Q: What does ML-r2SCAN+U give for a neutral vacant oxygen site in MnVSb$_2$O$_8$ (space group Cmmm) (in the oxygen-rich limit)?
A: The formation energy E$_f$ is 3.5 eV.

Q: What does ML-r2SCAN+rVV10 give for a neutral vacant nitrogen site in C$_2$H$_6$ClCuN$_7$ (space group P2$_1$/c) (in the nitrogen-rich limit)?
A: The formation energy E$_f$ is 0.1 eV.

Task: estimate the ML-r²SCAN result for a neutral Sc vacancy in MgSc2S4 (space group Pbam) (Sc-rich).
Answer: formation energy E$_f$ 8.3 eV

Q: What does ML-r2SCAN+rVV10 give for a neutral vacant selenium site in Tl$_5$PaSe$_5$ (space group C2/m) (in the selenium-rich limit)?
A: The formation energy E$_f$ is 2.6 eV.

Q: What does ML-r²SCAN give for a neutral vacant niobium site in BiTa$_8$Nb$_7$O$_{40}$ (space group Cm) (in the niobium-rich limit)?
A: The formation energy E$_f$ is 13.8 eV.

Task: estimate the ML-r²SCAN result for a neutral vacant fluorine site in CsKRbAuF$_6$ (space group P2$_1$/c) (in the fluorine-rich limit).
Answer: formation energy E$_f$ 2.9 eV

Task: estimate the ML-r2SCAN+U result for a neutral Fe vacancy in Ni19FeO20 (space group C2/m) (Fe-rich).
Answer: formation energy E$_f$ 0.9 eV

Task: estimate the ML-r²SCAN result for a V(S)^0 center in Y12BeAg2Ge6S32 (space group P2_1/c) (S-rich).
Answer: formation energy E$_f$ 1.3 eV

Q: What does ML-r²SCAN give for a neutral Si vacancy in YSc7Si4Rh20C8 (space group P4/mbm) (Si-rich)?
A: The formation energy E$_f$ is 2.6 eV.

Q: What does ML-r2SCAN+U give for a neutral W vacancy in P3W2NO14 (space group Pmn21) (W-rich)?
A: The formation energy E$_f$ is 13.8 eV.

Task: estimate the ML-r²SCAN result for a neutral vacant arsenic site in HfZrAs (space group P$\bar{3}$m1) (in the arsenic-rich limit).
Answer: formation energy E$_f$ 4.3 eV

Q: What does ML-r²SCAN give for a neutral Au vacancy in Ba2PdAu (space group Pmmn) (Au-rich)?
A: The formation energy E$_f$ is 1.6 eV.

Q: What does ML-r²SCAN give for a neutral vacant scandium site in CaCuScTe$_2$S (space group Cmcm) (in the scandium-rich limit)?
A: The formation energy E$_f$ is 5.3 eV.

Q: What does ML-r²SCAN give for a neutral vacant oxygen site in FeO(OH) (space group P$\bar{1}$) (in the oxygen-rich limit)?
A: The formation energy E$_f$ is 2.9 eV.

Q: What does ML-r²SCAN give for a neutral vacant oxygen site in V$_2$MoO$_8$ (space group Cm) (in the oxygen-rich limit)?
A: The formation energy E$_f$ is 1.1 eV.

Q: What does ML-r2SCAN+U give for a neutral O vacancy in Li2GeVO5 (space group P4/nmm) (O-rich)?
A: The formation energy E$_f$ is 4.0 eV.

Task: estimate the ML-r2SCAN+rVV10 result for a neutral vacant ruthenium site in Gd$_7$RuI$_{12}$ (space group R$\bar{3}$) (in the ruthenium-rich limit).
Answer: formation energy E$_f$ 1.5 eV

Q: What does ML-r2SCANh give for a neutral O vacancy in AgScGeO4 (space group P4122) (O-rich)?
A: The formation energy E$_f$ is 3.9 eV.

Q: What does ML-r2SCANh give for a neutral vacant nitrogen site in ZnSiN$_2$ (space group Pna2$_1$) (in the nitrogen-rich limit)?
A: The formation energy E$_f$ is 5.5 eV.

Q: What does ML-r²SCAN give for a neutral Si vacancy in Y3Si9B36C (space group R3m) (Si-rich)?
A: The formation energy E$_f$ is 3.2 eV.

Task: estimate the ML-r²SCAN result for a neutral vacant tantalum site in Ta$_3$ReC$_2$ (space group P4mm) (in the tantalum-rich limit).
Answer: formation energy E$_f$ 3.7 eV

Task: estimate the ML-r²SCAN result for a neutral Cu vacancy in CuO (space group P21/c) (Cu-rich).
Answer: formation energy E$_f$ 1.9 eV

Task: estimate the ML-HSE result for a neutral O vacancy in Na2TiTeO6 (space group R3) (O-rich).
Answer: formation energy E$_f$ 2.6 eV

Q: What does ML-r2SCAN+rVV10 give for a neutral Po vacancy in FrLiCdPo2 (space group I-4m2) (Po-rich)?
A: The formation energy E$_f$ is 2.4 eV.

Task: estimate the ML-r²SCAN result for a neutral vacant palladium site in SrPd (space group P$\bar{4}$2$_1$c) (in the palladium-rich limit).
Answer: formation energy E$_f$ 0.9 eV

Q: What does ML-r²SCAN give for a neutral vacant oxygen site in RaZrV$_2$O$_8$ (space group P$\bar{3}$m1) (in the oxygen-rich limit)?
A: The formation energy E$_f$ is 5.3 eV.

Q: What does ML-r2SCAN+rVV10 give for a neutral S vacancy in ScGaS3 (space group C2/m) (S-rich)?
A: The formation energy E$_f$ is 2.5 eV.

Task: estimate the ML-r²SCAN result for a neutral vacant oxygen site in NaInTiO$_4$ (space group P4$_1$22) (in the oxygen-rich limit).
Answer: formation energy E$_f$ 4.4 eV

Q: What does ML-r²SCAN give for a neutral N vacancy in Ce2BiN (space group P4/nmm) (N-rich)?
A: The formation energy E$_f$ is 3.6 eV.

Q: What does ML-r²SCAN give for a neutral vacant bismuth site in VGe$_2$BiPdSe (space group C2/m) (in the bismuth-rich limit)?
A: The formation energy E$_f$ is 1.2 eV.

Q: What does ML-r²SCAN give for a neutral vacant zirconium site in Zr$_3$B$_4$C (space group R$\bar{3}$m) (in the zirconium-rich limit)?
A: The formation energy E$_f$ is 5.8 eV.

Task: estimate the ML-r2SCAN+U result for a neutral vacant oxygen site in AuTa$_{16}$Mo$_7$O$_{48}$ (space group P$\bar{1}$) (in the oxygen-rich limit).
Answer: formation energy E$_f$ 5.0 eV